Machine-learning estimates.

ML-DFT-r2SCAN run on Ce5O4 (space group Cmm2) finished: spin polarisation of the current = -31 %